Estimates, from a fitted model

For each compound: ML-estimated Debye temperature [K]; ML-estimated volume per atom [Å³]; ML-estimated room-temperature thermal conductivity [W/m·K]; ML-estimated formation enthalpy [eV/atom]
Pr3Sn13P4: 218 25 12 -0.50
OSiSb: 257 22 6.3 -1.1
CuF: 233 13.4 2.3 -1.2
Ba3CS2Se3: 181 29 1.0 -1.6
Nb$_{3}$Au$_{0.67}$Pt$_{0.33}$: 284 17.5 8 -0.21
SrBr$_{2}$O$_{6}$ (C2/c): 254 16.3 1.6 -0.8
Cr$_{4}$Pb$_{2}$Te: 210 19.3 2.3 -0.01
HfCu2: 283 15.0 24 -0.18
BaCo$_{2}$NiO$_{5}$: 355 12.1 2.6 -1.7
Pb2Au7: 131 19.1 32 -0.02
Ba2Ca4MnO7: 413 15.5 1.8 -3.0
Sr2YIr0.9Os0.1O6: 409 13.6 2.7 -2.7
As$_{2}$BaV$_{2}$ (I4/mmm): 291 21 2.9 -0.78
Na4Sr2Zn2CO8: 377 13.5 1.6 -2.2
Al$_{2}$Co$_{5}$Y (I4/mmm): 420 13.7 14 -0.38
Sb$_{4}$WO (Cm): 222 23 2.2 -0.33
ErAlCo: 304 17.7 12 -0.46
Cs$_{2}$Cu$_{2}$Se$_{3}$: 157 29 0.65 -0.77
MgCo$_{2}$As$_{2}$: 317 14.8 16 -0.39
GdCo0.74Cu4.26: 289 14.7 33 -0.14
SrBi2: 148 33 11 -0.67
V$_{0.96}$Ta$_{0.04}$ (Im$\bar{3}$m): 365 14.0 27 -0.05
SrZr$_{2}$Ag$_{5}$: 219 21 21 -0.15
Sr$_{3}$Rh$_{4}$O$_{13}$: 347 13.3 3.3 -1.5